1. Sn2H3CPO3Br2 [P-1], (01-1) surface, from the bulk band edges: ML-hybrid DFT (HSE06) ionization energy 6.52 eV
2. VCrF6 [C2/m], (100) surface, from the bulk band edges: ML-r²SCAN+U ionization energy 7.24 eV
3. tetragonal Ca₂CuO₈P₂ [P4/nmm], (001) slab, from the bulk band edges: ML-DFT (r2SCAN) ionization energy 6.68 eV
4. orthorhombic HfO₃ [Cmcm], (010) slab, from the bulk band edges: ML-hybrid DFT (HSE06) ionization energy 8.19 eV
5. tetragonal ordered Zn₀.₅Mg₀.₅Te [I-42d], (102) slab, from the bulk band edges: ML-hybrid DFT (HSE06) ionization energy 6.02 eV
6. tetragonal As₂BiO₈Sc [I-4m2], (114) slab, from the bulk band edges: ML-DFT (r2SCAN) ionization energy 7.32 eV
7. cubic Cd₃MnTe₄ [P-43m], (100) slab, from the bulk band edges: ML-hybrid DFT (HSE06) ionization energy 5.77 eV
8. Nb5SbMo2W2O27 [P21/m], (012) surface, from the bulk band edges: ML-DFT (r2SCAN) ionization energy 8.59 eV
9. hexagonal Be₃N₃Sc [P6₃/mmc], (0001) slab, from the bulk band edges: ML-hybrid DFT (HSE06) ionization energy 4.57 eV
10. orthorhombic BaCuO₂ [Cmcm], (001) slab, from the bulk band edges: ML-DFT (r2SCAN) ionization energy 3.62 eV
11. orthorhombic Ca₃O₇Sn₂ [Cmcm], (111) slab, from the bulk band edges: ML-DFT (r2SCAN) ionization energy 5.77 eV
12. YSeF [P21/m], (201) surface, from the bulk band edges: ML-DFT (r2SCAN) ionization energy 5.87 eV
13. monoclinic MoO₇Si₂ [P2₁], (10-1) slab, from the bulk band edges: ML-hybrid DFT (HSE06) ionization energy 10.02 eV
14. monoclinic Ba₄N₄Si [P2₁/c], (10-1) slab, from the bulk band edges: ML-hybrid DFT (HSE06) ionization energy 1.99 eV
15. Lu2Sn2O7 [Fd-3m], (100) surface, from the bulk band edges: ML-DFT (r2SCAN) ionization energy 5.73 eV
16. orthorhombic ordered Cs₀.₆Na₀.₄Cl [Immm], (001) slab, from the bulk band edges: ML-r²SCAN+rVV10 ionization energy 5.86 eV
17. orthorhombic BaCuO₇Te₂ [Ama2], (311) slab, from the bulk band edges: ML-hybrid DFT (HSE06) ionization energy 6.91 eV
18. orthorhombic Ge₄Li₆Mg₁₈S₁₉ [Pcca], (101) slab, from the bulk band edges: ML-DFT (r2SCAN) ionization energy 3.91 eV
19. triclinic Cr₃Mn₃O₁₆V₂ [P1], (10-1) slab, from the bulk band edges: ML-r²SCAN+U ionization energy 6.63 eV
20. hexagonal AsEr₃FeS₇ [P6₃], (11-20) slab, from the bulk band edges: ML-DFT (r2SCAN) (remark: 4f levels left out) ionization energy 4.09 eV
21. rhombohedral LiNbO₃ [R-3], (40-41) slab, from the bulk band edges: ML-hybrid DFT (HSE06) ionization energy 8.55 eV
22. orthorhombic Ge₂LiN₃ [Cmc2₁], (110) slab, from the bulk band edges: ML-DFT (r2SCAN) ionization energy 6.03 eV
23. triclinic C₂₄H₂₄N₂O₈ [P-1], (001) slab, from the bulk band edges: ML-r²SCAN+rVV10 ionization energy 5.43 eV
24. Mg16Cd4Hg6TeS25 [I-42d], (001) surface, from the bulk band edges: ML-hybrid DFT (HSE06) ionization energy 6.51 eV